Estimated by a model fitted to DFT

[estimated HSE06] hafnon (HfSiO4), Al on Hf's site next to C on Si's site: charge-conserving binding energy for Al_Hf(0) + C_Si(+1) → Al_Hf–C_Si(+1) = 0.84 eV
[ML-hybrid DFT (HSE06)] periclase (MgO), complex of a substitutional Cl impurity at the O site and interstitial vanadium (remark: shallow levels aren't counted): transition level ε(0/+) measured from the VBM = 6.28 eV
[surrogate HSE06] SiO2 (space group P3221), mobile interstitial Zr in charge state 0, α-quartz: migration barrier = 0.55 eV
[estimated HSE06] InGaZnO4 (space group P2/m), substitutional Ag on the Zn sublattice paired with a Cr_i interstitial, an ordered alloy: binding energy (positive if they attract) (Fermi level at the conduction band's bottom) = 0.64 eV
[ML-HSE06] diamond cubic Si, Pd_Si-Si_i complex: binding energy of the -1 complex = 2.36 eV
[ML-r2SCAN] zinc-blende CdTe, In atom at an interstitial site carrying total charge +3: hopping barrier for long-range diffusion = 1.04 eV
[ML-estimated HSE06] hexagonal GeO2, Cu_Ge-Li_Ge complex (remark: shallow levels aren't counted): ε(-1/-2) above the valence band maximum = 2.61 eV
[ML-predicted HSE06] bulk hexagonal BN, empty N lattice site with Cl occupying one N site as its nearest neighbour: energy gain upon Cl_N(0) + v_N(0) → Cl_N–v_N(0) = 2.21 eV
[ML-HSE06] zinc-blende GaP, nearest-neighbour configuration of Te at a site normally held by P and the Fe_Ga substitutional defect: binding energy (Fermi level at the conduction band's bottom) = 0.71 eV
[ML-estimated HSE06] 4H-SiC, Au on C's site next to B on Si's site: binding energy evaluated at mid-gap = 1.51 eV
[surrogate HSE06] wurtzite GaN (space group P63mc), Y_Ga-H_i pair (remark: shallow levels aren't counted): transition level above valence band (+1/-1) = 2.83 eV
[ML-predicted HSE06] β-Si3N4 (space group P63/m), Sc_Si-Ti_Si pair (remark: shallow levels aren't counted): (0/-1) level measured from the valence band maximum = 0.6 eV